According to ML-HSE06 on a learned potential's paths, diffusion of interstitial F in orthorhombic CuBaF4 (space group Cmc21, No. 36) (ion charge: -1, path: the easiest) has a migration energy barrier of 0.2 eV.
According to ML-HSE06 on a learned potential's paths, O vacancy diffusion in orthorhombic PbZrO3 (lead zirconate) (space group Amm2, No. 38) (ion charge: -2, path: the easiest) has a migration energy barrier of 0.5 eV.
At the ML-HSE06 on a learned potential's paths level, Ba migration by the interstitial mechanism in BaAl2O4 (space group P6322) (charge: 2, path: the easiest) shows a migration energy barrier of 1.1 eV.
According to ML-r2SCAN on a learned potential's paths, Ir migration by the interstitial mechanism in Ir7Ag (space group Fm-3m) (path: the easiest) has a migration energy barrier of 0.9 eV.